Estimates, from a fitted model

Columns: ML-estimated band gap [electron-volts]; ML-estimated thermal conductivity [W/(m K)]
BaHgSiS4: 3.36 0.68
Li₀.₇₁Zn₀.₅Ga₀.₅Ge₁.₂₉N₃: 3.38 12.1
Y0.9Er0.1Cl3: 6.26 1.54
Ag₄Cd₀.₈Zn₀.₂Si₂S₇: 2.61 0.334
BaTb₂S₄: 2.77 1.50
SrVNO2: 1.78 3.13
K₀.₁₅Cs₀.₈₅InSe₂: 2.61 0.61
Ag₁.₃₇Cu₁.₆₃PS₄: 2.40 0.61
Rb3NbS4: 3.18 0.99
Ca₂HgN₂: 1.42 4.90
Cd₀.₂I₂Pb₀.₈: 2.53 0.367
In₀.₉₅Ga₀.₀₅As: 0.45 11.4
Y₂Zn₂Se₂O₃ (I4/mmm): 2.78 2.98
Gd₂CBr₂: 0.46 2.82
ZnCl0.04Br1.96: 5.27 1.45
Rb3Na0.2Ag0.8W2O8: 3.73 0.81
Co(SH)₂: 2.45 4.32
GaSCl0.89I0.11: 3.55 1.65
Cu₁.₇₆Ni₀.₂₄O: 2.41 3.63
ordered Sr₀.₅Ca₀.₅AgAs: 0.61 1.42
Rb₂Pd₂Hg₃S₈: 1.77 0.79
Pr₂HfS₅: 1.54 1.41
V0.02Co2P1.98O7: 3.95 3.65
CrOCl₀.₉₅S₀.₀₅: 2.38 8.6